Surrogate-model predictions for real and hypothetical materials (not calculations).

Ge3Sb2Te6Se in R-3, 300 K / ML-r2SCAN+rVV10 / frequency below which heat is carried (50%): 29.1 cm-1